Estimated by a model fitted to DFT

- LuMg(100) (Pm-3m) on top of ZrO2(111) (Fm-3m): estimated r2SCAN+rVV10 (remark: this method failed a lab check: work of separation) work of separation (WoS) 1.87 J/m²
- Fm-3m Au(100) on I4/mcm SrS2(001): estimated r2SCAN+rVV10 (remark: this method failed a lab check: work of separation) work of separation (WoS) 1.41 J/m²